Surrogate-model predictions

Compound & Theory & Remark & Work of separation [J/m²] \\
\hline
Zn(0001) on WO3(001) (monoclinic tungsten trioxide structure) & surrogate r2SCAN+rVV10 & this method failed a lab check: a work of adhesion's change between two substrates & 0.59 \\
monoclinic Gd₃BiO₃ (100)/cubic AlAs (110) interface & surrogate r2SCAN+rVV10 & - & 1.44 \\
Pb (111) on ZnF₂ (100) (rutile type) & surrogate r2SCAN+rVV10 & this method has passed no lab check, and failed one on pairs that react & 0.37 \\
cubic LaPd₃ (110)/monoclinic Al₂Ge₂O₇ (110) interface & surrogate r2SCAN+rVV10 & this method failed a lab check: work of separation & 2.63 \\
zircon-type CaCrO₄ (100)/α-ThSiO₄ (100) interface & surrogate r2SCAN+rVV10 & - & 1.5 \\
cubic Si (110)/cubic TlBr (100) interface & surrogate r2SCAN+rVV10 & - & 0.74 \\
Pm-3m ScAl3(111) on Cmcm SrSn(001) & surrogate r2SCAN+rVV10 & - & 1.3 \\
orthorhombic HfSi (001)/tetragonal La₂Pd₂O₅ (100) interface & surrogate r2SCAN+rVV10 & this method failed a lab check: work of separation & 1.99 \\
R-3m NaInSe2(10-14) on P-1 Nb2Se9(001) & surrogate r2SCAN+rVV10 & - & 0.22 \\
P63/mmc V2AlC(0001) on R-3m Sb2Te2Se(0001) & surrogate r2SCAN+rVV10 & this method failed a lab check: work of separation & 1.92 \\
hexagonal Ti (101̄0)/tetragonal Ba₂PbO₄ (001) interface & surrogate r2SCAN+rVV10 & this method failed a lab check: work of separation & 4.05 \\
Pm-3m Cu3Au(100) on I4/mmm TiH2(112) & surrogate r2SCAN+rVV10 & - & 2.32 \\
bcc K (110)/tetragonal V₈N (100) interface & surrogate r2SCAN+rVV10 & - & 1.02 \\
cubic InAs (100)/cubic InP (100) interface & surrogate r2SCAN+rVV10 & - & 3.24 \\
orthorhombic SrSn (010)/hexagonal LaCu₂ (0001) interface & surrogate r2SCAN+rVV10 & - & 1.4 \\
C15 PrMg₂ (110)/bcc Mo (110) interface & surrogate r2SCAN+rVV10 & - & 3.06 \\